Machine-learning estimates, not calculations

| compound | method | remark | W_sep [J/m2] |
|---|---|---|---|
| PtCoO2 (0001) (R-3m)/indium phosphide (111)A (F-43m) | ML-predicted r2SCAN+rVV10 | this method failed a lab check: work of separation | 3.63 |
| Pnma Nb2C(100) on Pnma Ca2Ge(001) | ML-predicted r2SCAN+rVV10 | this method failed a lab check: work of separation | 2.04 |
| nickel monoaluminide (110) coating on Li-terminated lithium aluminate (101) | ML-predicted r2SCAN+rVV10 | this method failed a lab check: a work of adhesion's change between two substrates | 0.88 |
| iridium (111) (Fm-3m)/thulium oxyiodide (001) (P4/nmm) | ML-predicted r2SCAN+rVV10 | this method failed a lab check: work of separation | 0.63 |
| Na2HgO2 (001) (I4/mmm)/platinum diarsenide (110) (Pa-3) | ML-predicted r2SCAN+rVV10 | - | 0.45 |
| dinickel silicide (001) (Pnma)/titanium monosilicide (001) (Pnma) | ML-predicted r2SCAN+rVV10 | - | 3.31 |
| calcium oxide (100) (Fm-3m)/Cu2ZnSiTe4 (110) (I-42m) | ML-predicted r2SCAN+rVV10 | - | 0.55 |
| PrMg (100) (Pm-3m)/tantalum hemicarbide (0001) (P-3m1) | ML-predicted r2SCAN+rVV10 | - | 2.83 |